Values estimated by a neural network for known or invented materials (not first-principles results)

formula & symmetry & system & theory & remark & ε(+/0) − Ev [eV] \\
\hline
orthorhombic ordered Zn0.75Hg0.25S & C222, #21 & antisite S on the Hg sublattice (S_Hg) & ML-HSE06 hybrid DFT & further charges may be stable & 0.61 \\
monoclinic Al4P6S18 & C2, #5 & As substitutional on S (As_S) & ML-HSE06 hybrid DFT & further charges may be stable & 1.12 \\
luzonite-type In0.25Ga0.75As & - & antisite As on the In sublattice (As_In) & ML-r²SCAN with HSE06 band edges & further charges may be stable & 0.82 \\
orthorhombic BeCdSe2 & Pmn21, #31 & In substitutional on Cd (In_Cd) & ML-r²SCAN+rVV10 with HSE06 band edges & further charges may be stable & 2.16 \\
Fe2(SeO3)2(SeO4) & C2/c & Se vacancy & ML-HSE06 hybrid DFT & further charges may be stable & 1.25 \\
tetragonal CaAg2SiTe4 & I-42m, #121 & In substitutional on Ca (In_Ca) & ML-HSE06 hybrid DFT & further charges may be stable & 0.60 \\
monoclinic ZrNa2S3 & C2/m, #12 & antisite Na on the Zr sublattice (Na_Zr) & ML-r²SCAN+rVV10 with HSE06 band edges & further charges may be stable & 0.52 \\
cubic NbCoSr2O6 & Fm-3m, #225 & vacancy on the Sr sublattice (V_Sr) & ML-r²SCAN with HSE06 band edges & further charges may be stable & 0.85 \\
Ag2CdO4 & I41/a & Co on Cd's site & ML-r²SCAN with HSE06 band edges & further charges may be stable & 1.24 \\
CaGa2S4 & Fddd & Ni on Ga's site & ML-r²SCAN with HSE06 band edges & further charges may be stable & 0.58 \\
orthorhombic copper cadmium germanium sulfide (Cu2CdGeS4) & Pmn21, #31 & Mg substitutional on Cu (Mg_Cu) & ML-HSE06 hybrid DFT & further charges may be stable & 1.66 \\
hexagonal W3Te2Se4 & P-6m2, #187 & H interstitial defect (H_i) & ML-HSE06 hybrid DFT & further charges may be stable & 1.07 \\
monoclinic Mo4Y2O15 & P21/c, #14 & Cl substitutional on O (Cl_O) & ML-HSE06 hybrid DFT & further charges may be stable & 3.66 \\
orthorhombic ordered MgSe0.75S0.25 & Pmn21, #31 & Fe substitutional on Mg (Fe_Mg) & ML-HSE06 hybrid DFT & further charges may be stable & 1.03 \\
tetragonal ZnCdMg2S4 & I-42m, #121 & Ce substitutional on Cd (Ce_Cd) & ML-r²SCAN with HSE06 band edges & further charges may be stable & 3.37 \\
monoclinic TaOP & C2/m, #12 & Mn substitutional on Ta (Mn_Ta) & ML-r²SCAN with HSE06 band edges & further charges may be stable & 0.07 \\